Estimates, from a fitted model

Columns: ML-estimated energy gap [eV]; ML-estimated total thermal conductivity [W/(m K)]; ML-estimated static dielectric constant
Na3WO4F = 5.07, 1.8, 6.5
triclinic CaMnS4.2Se0.8H6 (P-1) = 2.97, 1.2, 8.6
CuAs0.1B0.9S2 = 2.93, 4.0, 8.7
SiTe = 0.98, 3.9, 20.2
Cd0.05Ga0.95Te0.04As0.96 = 1.31, 12, 13.3
Na2PtI6 = 1.30, 0.77, 8.2
hexagonal Ca2Ag2AsSb (P-6m2) = 0.52, 1.3, 20.3
AgLaTe2 = 1.18, 0.9, 18.1
Rb6Sr3Cd2Si3S14 = 3.50, 0.63, 9.2
La0.92Sc0.08Cu0.4Te2 = 0.47, 0.9, 21.4
Zn0.48Hg1.52Ge3O8 = 3.33, 2.3, 10.5
Al1.35Ga1.65Si0.001N3 = 4.42, 38, 9.3
POCl6 = 3.59, 1.2, 3.67
Sr2MnO2Ba2Se2 = 2.06, 1.3, 14.8
Cu2AuCl4 = 1.79, 0.67, 6.8
Cu2CoSnTe4 (I-42m) = 0.70, 2.7, 15.2